Output of a DFT surrogate for possibly hypothetical materials

Compound & Functional & Result \\
\hline
MgCN2 (01-12)/ScNbO4 (010) interface & ML-r2SCAN+rVV10 with HSE06 band edges & band offset VBM(MgCN2) − VBM(ScNbO4) 1.56 eV \\
LaAsTe (100)/LaBO3 (101) interface & ML-r2SCAN+rVV10 with HSE06 band edges & band offset VBM(LaAsTe) − VBM(LaBO3) 4.40 eV \\
Pmc21 InGaN2(100) [wurtzite (11-20)] on I4/mmm RbAgO(101) & ML-r2SCAN+rVV10 with HSE06 band edges & band offset VBM(InGaN2) − VBM(RbAgO) 1.02 eV \\
KO (111)/cubic HfO2 (111) interface & ML-r2SCAN+rVV10 with HSE06 band edges & band offset VBM(KO) − VBM(HfO2) 4.12 eV \\
P63/mmc MoSe2(0001) on R-3c TeO3(11-20) & ML-r2SCAN+rVV10 with HSE06 band edges & band offset VBM(MoSe2) − VBM(TeO3) 3.07 eV \\
TeO2 (101)/OsAs2 (010) interface & ML-r2SCAN+rVV10 with HSE06 band edges & band offset VBM(TeO2) − VBM(OsAs2) -1.60 eV \\
CuGaTe2 (110)/MgO2H2 (0001) interface & ML-r2SCAN+rVV10 with HSE06 band edges & band offset VBM(CuGaTe2) − VBM(MgO2H2) 0.45 eV \\
PbS (110)/WSe2 (0001) interface & ML-r2SCAN+rVV10 with HSE06 band edges & band offset VBM(PbS) − VBM(WSe2) 0.50 eV \\